Approximate values from a learned model (not first-principles results)

According to ML-r²SCAN, Na3NiH7 (P42/mnm) has a conduction-band effective mass of 0.67 mₑ.

According to ML-r²SCAN, Sn₂Ti₅Nd₂O₁₇ (F4̄3m) has a conduction-band effective mass of 2.49 mₑ.

At the ML-r²SCAN level, Ta₂Cd₂O₇ (C2/m) shows a conduction-band effective mass of 0.50 mₑ.

At the ML-r2SCAN+rVV10 level, InSI (P21/c) shows a conduction-band effective mass of 0.42 mₑ.

According to ML-r2SCAN+rVV10, MgCaTl₂Cl₆ (R3̄) has a conduction-band effective mass of 0.73 mₑ.

At the ML-r²SCAN level, ScDyTe₃As₈S₃ (Pmn2₁) shows a conduction-band effective mass of 0.43 mₑ.

According to ML-r2SCAN, without spin-orbit coupling, over all directions, MoPbO₄ (R3) has a conduction-band effective mass of 3.4 mₑ.

According to ML-r2SCAN+rVV10, ordered Na₁.₅K₀.₅FrI₃ (C2/m) has a conduction-band effective mass of 0.31 mₑ.